Machine-learning estimates, not calculations

fcc Au(100)/monoclinic MoO₂(101̄) junction by estimated r2SCAN+rVV10 -> work per unit area to separate the interface into two free surfaces 0.71 J/m^2
Fm-3m Au(100) on P-3m1 Mg3Sb2(10-11) by estimated r2SCAN+rVV10 (remark: this method failed a lab check: work of separation) -> work per unit area to separate the interface into two free surfaces 1.45 J/m^2
hexagonal GaN(101̄0)/monoclinic HgCdO₂(100) junction by estimated r2SCAN+rVV10 -> work per unit area to separate the interface into two free surfaces 1.1 J/m^2
orthorhombic NiSi(001)/orthorhombic Al₂TiO₅(010) junction by estimated r2SCAN+rVV10 (remark: this method failed a lab check: work of separation) -> work per unit area to separate the interface into two free surfaces 1.12 J/m^2
orthorhombic PtO₂(100)/tetragonal Si₃Ge(112) [diamond structure (110)] junction by estimated r2SCAN+rVV10 -> work per unit area to separate the interface into two free surfaces 4.2 J/m^2
trigonal MgBr₂(0001)/rhombohedral GaBO₃(101̄1) junction by estimated r2SCAN+rVV10 -> work per unit area to separate the interface into two free surfaces 0.24 J/m^2
tetragonal Ba₂Nb₅O₉(001)/hexagonal NbN(101̄2) junction by estimated r2SCAN+rVV10 -> work per unit area to separate the interface into two free surfaces 2.82 J/m^2
fluorite-type DyH₂(111)/cubic Laves phase ScNi₂(111) junction by estimated r2SCAN+rVV10 -> work per unit area to separate the interface into two free surfaces 2.43 J/m^2